Estimates, from a fitted model

For each compound: ML-estimated refraction index; ML-estimated elastic modulus [GPa]
tetragonal Ba0.86Eu0.14TiO3 (I4/mcm, #140): 2.36 196
Ti0.78Y0.22O1.893: 2.32 201
Y3CsF10: 1.50 93
Hg5RbCl11: 1.84 18.0
(NH4)2PtI6: 2.30 16.2
MgNa2S2O14H12: 1.47 40.8
MnBC5I2O5: 1.74 22.8
In0.1Ti0.9I8N2F6: 2.22 14.2